ML-r2SCAN+rVV10 with HSE06 band edges predicts that monolayer WSSe (S side down) on Y(0001) (remark: this method failed a lab check) has an electron barrier of 0.61 eV.
ML-r2SCAN with HSE06 band edges gives ScNi on 6H-SiC(000-1) (remark: this method failed a lab check) an electron barrier of 1.09 eV.
ML-r2SCAN with HSE06 band edges predicts that Li on Zn's site in Zn4BeS5 (I-4m2) (remark: further charges may be stable) has a transition level above valence band (0/-1) of 0.28 eV.
ML-DFT (r2SCAN) predicts that a (20-1)-oriented surface of Al3 Ga1 V4 (#12) has a work function of 4.40 eV.
ML-r2SCAN+rVV10 on a learned potential's paths gives zinc vacancy diffusion in Cl2 O3 Te1 Zn2 (#56) (ion charge: 2, path: the easiest) a migration barrier of 0.71 eV.
ML-r2SCAN+rVV10 gives Hf0.67Sc0.27Al0.06O0.73N0.73 glass (remark: a learned potential made the glass) a density of 8.20 g/cm³.
ML-DFT (r2SCAN) gives a (001)-oriented surface of Ba1 Li2 O4 Zr1 (#121) a surface energy of 0.78 J/m2.
ML-r2SCAN+rVV10 with HSE06 band edges gives the Co2MnSi(110) (Fm-3m)/Sc2Si2O7(010) (C2/m) interface (remark: this method failed a lab check) an electron barrier of 2.59 eV.
ML-r2SCAN+rVV10 gives a (001)-oriented surface of Ag2 In2 S1 Te3 (#5) (from the bulk band edges) an ionization potential of 5.33 eV.
ML-r2SCAN+rVV10 with HSE06 band edges predicts that 1L-ZrS3 supported on Ti2CCl2 (remark: this method failed a lab check) has an electron barrier of 0.23 eV.
ML-DFT (r2SCAN) gives the PtGe2/Si(111) metal-semiconductor junction an interface energy of 0.36 J/m².
ML-r2SCAN+rVV10 gives a (100)-oriented surface of magnesium thioaluminate (#82) an ionization potential of 6.63 eV.
ML-DFT (r2SCAN) predicts that Cu1 In1 Zn14 (#38) has a formation energy of 0.04 eV/atom.
ML-r2SCAN with HSE06 band edges predicts that the CaSn3/ZnO(0001) metal-semiconductor junction (remark: this method failed a lab check) has an electron barrier of -0.09 eV.
ML-DFT (r2SCAN) gives a (100)-oriented surface of gallium tantalate (#109) an ionization potential of 7.93 eV.
ML-r2SCAN with HSE06's shift predicts that amorphous N88La12 oxide (remark: a learned potential made the glass; this method failed a lab check) has a predicted Tauc gap of 4.50 eV.
ML-DFT (r2SCAN) gives amorphous Si25H42C33 at 2.136 g/cm³ (remark: a learned potential made the glass) a static dielectric constant of 6.55.
ML-DFT (r2SCAN) predicts that Ag1 Si1 Te3 (#162) (remark: without LO-TO splitting) has a highest zone-center phonon of 433 cm-1.
ML-DFT (r2SCAN) predicts that Al0.6La0.21Ca0.19O0.56N0.56 glass (remark: a learned potential made the glass) has a static dielectric constant of 15.0.
ML-r2SCAN with HSE06 band edges gives magnesium incorporated on the neodymium sublattice (MgNd) in β-RbNdMo2O8 (in the growth environment that most promotes this defect) (remark: further charges may be stable) a formation energy with Fermi level in mid gap of 1.00 eV.
ML-DFT (r2SCAN) gives Co10 Eu1 La1 (#47) a plasma frequency of 3.27 eV.
ML-r2SCAN+rVV10 predicts that a (101)-oriented surface of Al4 As3 Ca6 Sb2 (#1) has a surface energy of 0.78 J/m2.
ML-hybrid DFT (HSE06) gives the hydrogen interstitial (H_i) in gallium vanadate (#63) (remark: further charges may be stable) a transition level above valence band (+1/0) of 2.88 eV.
ML-DFT (r2SCAN) predicts that a (001)-oriented surface of Gd2 Mg1 O4 (#12) (from the bulk band edges) has an ionization potential of 6.06 eV.
ML-r2SCAN with HSE06 band edges predicts that manganese incorporated on the zinc sublattice (MnZn) in As1 P3 Si2 Zn2 (#5) (in the growth environment that most promotes this defect) (remark: further charges may be stable) has a formation energy with Fermi level in mid gap of 0.19 eV.
ML-DFT (r2SCAN) predicts that amorphous SiO2/HfO2 with an oxide layer of 75% Li and 25% Po (remark: a learned potential made the glass; this method failed a lab check; the HfO2 is largely crystalline) has a threshold shift of -1.076 V.
ML-DFT (r2SCAN) predicts that BaCa3Te4O16 (P2) has a mean linear thermal expansion at 300 K of 8.8 ppm/K.
ML-DFT (r2SCAN) predicts that a neutral Ag vacancy in AgMg2InTe4 (I-42m) (Ag-rich) has a formation energy of 1.11 eV.
ML-DFT (r2SCAN) predicts that Al3 Mg1 Y2 (#166) has a shear modulus of 58 GPa.
ML-DFT (r2SCAN) predicts that In1 Se1 Zr1 (#4) has a resistivity at 300 K of 58 μΩ cm.
an ML model of a dielectric-dependent hybrid with spin–orbit coupling gives the interface of Sr0.5Pb0.5GeO3 with PbZr0.75Ti0.25O3 (substrate: KNbO3(001)) (remark: this method failed a lab check) a hole barrier from the first layer into the second of -0.25 eV.
ML-r2SCAN+rVV10 with HSE06 band edges gives the AlInAs2(001) (P-4m2) [zincblende (100)]/AgGaSe2(110) (I-42d) heterojunction a valence offset (film less substrate) of 0.46 eV.